Neural-network predictions for materials that may not exist:

| crystal | theory | remark | work of separation per unit area [J/m^2] |
|---|---|---|---|
| rubidium oxide (111) (Fm-3m) grown on GST124(0001) (R-3m) | ML-r2SCAN+rVV10 | this method failed a lab check | 0.35 |
| lutetium nitride (100) (Fm-3m) grown on bismuth diselenide (100) (C2/m) | ML-r2SCAN+rVV10 | this method failed a lab check | 0.91 |
| TmTl(110) (Pm-3m) grown on titanium dioxide (110) (P4_2/mnm) | ML-r2SCAN+rVV10 | this method failed a lab check | 2.40 |
| Th2N2Te(101) (I4/mmm) grown on boron nitride (110) (F-43m) | ML-r2SCAN+rVV10 | this method failed a lab check | 0.64 |
| I4/mmm Cs2HgO2(101) on R-3m Bi2GeTe4(0001) | ML-r2SCAN+rVV10 | this method failed a lab check | 0.19 |
| BaAu2O4(100) (I4_1/a) grown on yttrium orthovanadate (100) (I4_1/amd) | ML-r2SCAN+rVV10 | this method failed a lab check | 1.41 |
| hafnium triselenide (001) (P2_1/m) grown on germanium(100) (Fd-3m) | ML-r2SCAN+rVV10 | this method failed a lab check | 0.69 |
| calcium sulfate (010) (Cmcm) grown on barium stannate (110) (Pm-3m) | ML-r2SCAN+rVV10 | this method failed a lab check | 0.91 |
| ThRh3(111) (Pm-3m) grown on ruthenium disulfide (100) (Pa-3) | ML-r2SCAN+rVV10 | this method failed a lab check | 2.66 |
| silver molybdate (110) (Fd-3m) grown on titanium(10-10) (P6_3/mmc) | ML-r2SCAN+rVV10 | this method failed a lab check | 5.00 |
| trimolybdenum silicide (110) (Pm-3n) grown on copper(111) (Fm-3m), fit 3 | ML-r2SCAN+rVV10 | this method failed a lab check | 3.89 |
| zirconium monosilicide (010) (Cmcm) grown on Rh7Se4(110) (P2_12_12) | ML-r2SCAN+rVV10 | this method failed a lab check | 3.43 |